Estimates from a network trained on simulations for known or invented materials (not first-principles results).

At the ML-r²SCAN level, Nb3Rh/GaSb(100) shows an interface energy per unit area of 0.65 J/m2.